# Approximate values from a learned model for known or invented materials

We ran ML-r2SCAN on glassy Si30.3Sr4.5O65.2 (remark: a learned potential made the glass) and found that its predicted gap with tail states is 4.43 eV. When glassy germanium-arsenic-tellurium-selenium (23 at.% Ge, 38 at.% As, 10 at.% Te and 29 at.% Se) is calculated with ML-r2SCAN+D3 (remark: a learned potential made the glass), the predicted gap without tail states is 1.31 eV. We ran ML-r2SCAN+D3 on glassy germanium-arsenic-antimony-selenium-sulfur (9 at.% Ge, 28 at.% As, 35 at.% Sb, 6 at.% Se and 22 at.% S) (remark: a learned potential made the glass) and found that its predicted gap without tail states is 1.24 eV. When glassy Si19.2Al19.2O50.5N11.1 is calculated with ML-HSE06 (remark: a learned potential made the glass), the predicted gap with tail states is 4.66 eV. We ran ML-r2SCAN on amorphous Si64Al26La10 oxynitride with 30% N (remark: a learned potential made the glass) and found that its predicted gap with tail states is 3.36 eV. When glassy Sr17.2Si12.7Al11O59.1 is calculated with ML-r2SCAN (remark: a learned potential made the glass), the predicted gap with tail states is 4.13 eV. When glassy Si21.2Sc9.6Al9.2O39N21 is calculated with ML-r2SCAN (remark: a learned potential made the glass), the predicted gap with tail states is 3.13 eV. We ran ML-HSE06 on amorphous Sr57Ti23Si20 oxide (remark: a learned potential made the glass) and found that its predicted gap with tail states is 4.74 eV. When amorphous Sb8Te9Ga3Se80 is calculated with ML-HSE06 (remark: a learned potential made the glass), the predicted gap without tail states is 1.68 eV. When glassy Mg32.3Si11.06Y0.88O55.75 is calculated with ML-HSE06 (remark: a learned potential made the glass), the predicted gap with tail states is 4.95 eV. When glassy Mg27.2Al10.4Ta5.6O56.8 is calculated with ML-HSE06 (remark: a learned potential made the glass), the predicted gap with tail states is 4.91 eV. We ran ML-HSE06 on glassy Al27.6Mg19.2O38.9N14.4 (remark: a learned potential made the glass) and found that its predicted gap with tail states is 3.57 eV. When glassy Si24.2Al5.4Ta4O66.4 is calculated with ML-HSE06 (remark: a learned potential made the glass), the predicted gap with tail states is 5.17 eV. When glassy gallium-arsenic-antimony (13 at.% Ga, 67 at.% As and 20 at.% Sb) is calculated with ML-HSE06 (remark: a learned potential made the glass), the predicted gap without tail states is 1.59 eV. When amorphous Mg38Sc36As26 oxide is calculated with ML-HSE06 (remark: a learned potential made the glass), the predicted gap with tail states is 4.85 eV. When glassy arsenic-tellurium-selenium (68 at.% As, 9 at.% Te and 23 at.% Se) is calculated with ML-r2SCAN+D3 (remark: a learned potential made the glass), the predicted gap without tail states is 1.34 eV.